Approximate values: calculated results with some random noise added.

Modelling the complex formed by a Li interstitial and substitutional B (Li(i)–B(Ge)) in germanium (Ge) with approximate DFT-r2SCAN, one finds that the binding energy of the complex (positive means attraction) for (B(Ge)–Li(i))^{0} from B(Ge)^{-} + Li(i)^{+} is 0.1 eV.
In the case of a BiOI/HfS2 heterobilayer (remark: this method failed a lab check: barrier for holes), the VBM of the bottom layer relative to the top layer from approximate r²SCAN+rVV10 with HSE06 band edges is about -0.18 eV.
The approximate DFT-r2SCAN number for the (0/−) charge transition level above the VBM of Ga on Hf's site next to Sr on Hf's site in HfZrO4 (Pc, an ordered alloy) (remark: the host may rearrange around Ga_Hf–Sr_Hf(0); the host may rearrange around Ga_Hf–Sr_Hf(-1)) is -0.22 eV.
If approximate DFT-HSE06 is used for the complex formed by Sn on the Ga site and Fe on the Ga site (SnGa–FeGa) in gallium mononitride (GaN), the resulting binding energy of the complex (positive means attraction) for neutral defects is 0.94 eV.
Going by approximate DFT-r2SCAN, the segregation energy relative to bulk germanium for an interfacial Sb_Ge or Sb_Si defect in the Ge/Si(110) heterostructure (0.8×10¹⁴ cm⁻²) should be about -0.01 eV.
For Zn on Ga's site next to a vacancy of Ga in zinc-blende GaP (F-43m) (remark: Zn_Ga–v_Ga(-1) can rearrange into a lower defect; the host may rearrange around Zn_Ga–v_Ga(-1); the host may rearrange around Zn_Ga–v_Ga(-2); Zn_Ga–v_Ga can rearrange into a lower defect), the approximate DFT-HSE06 (−/2−) charge transition level below the CBM is about 1.42 eV.
Applied to the BaF2(110)/FeSi(110) heterojunction, approximate r²SCAN+rVV10 with HSE06 band edges gives the CBM of the film relative to the substrate as 2.56 eV.
At the approximate r²SCAN+rVV10 with HSE06 band edges level, the VBM of the bottom layer relative to the top layer for Bi2Se3 on GeSe (remark: unreliable, as it has next to no gap; this method failed a lab check: barrier for holes) is about 1.39 eV.
With exchange and correlation described by approximate r²SCAN (VASP, relaxed), the change in electron Schottky barrier height for substitutional C on Si site 3 (3 Ni and 2 Si neighbors) in the film of the amorphous Ni0.50Si0.50/Si contact (sample 3) is about 0.04 eV.
Density functional theory with approximate DFT-r2SCAN puts the E(d = 4.54 Å) − E(nearest pair) for q = +1 (lowest found) for the complex formed by Zr on the Hf site and Ta on the Hf site (ZrHf–TaHf) in baddeleyite-type hafnium(IV) oxide at about -0.18 eV.
Based on approximate DFT-HSE06, the metastable (0/−) charge transition level below the CBM for F on Te's site next to a vacancy of Cd in zinc-blende CdTe (F-43m) is estimated at about 0.92 eV.
Result for the complex formed by a H interstitial and P on the Si site (H(i)–P(Si)) in zircon-type hafnium(IV) silicate, approximate DFT-HSE06 level, metastable (−/2−) charge transition level below the CBM: about 1.6 eV.
The table lists the approximate PBE0 binding energy of the complex (positive means attraction) for (Li(Ga)–Va(O))^{2-} from Li(Ga)^{2-} + Va(O)^{0} for the complex formed by a vacant O site and Li on the Ga site (VO–LiGa) in beta-gallium sesquioxide (C2/m) as about 0.95 eV.
